Estimated by a model fitted to DFT

formula; method; remark; work of separation per unit area [J/m²]
P63/mmc Zr(10-11) on P63/mmc NiSb(10-11); estimated r²SCAN+rVV10; -; 3.76
cubic YIr2(111)/B2 PrHg(111) interface; estimated r²SCAN+rVV10; -; 3.99
cubic Sc3InN(100)/CaFe2O4-type strontium yttrium oxide (001) interface; estimated r²SCAN+rVV10; this method failed a lab check: work of separation; 1.63
trirutile zinc antimonate (101)/cubic potassium selenide (111) interface; estimated r²SCAN+rVV10; -; 0.96